## Mg6CO7 (R-3)
ML-r2SCAN, quasi-harmonic to first order results
αV/3 at 300 K (r2SCAN): 10.7 ×10⁻⁶ K⁻¹

## HfMo (Fd-3m)
ML-r2SCAN results
mean linear CTE at 300 K: 6.6 ×10⁻⁶ K⁻¹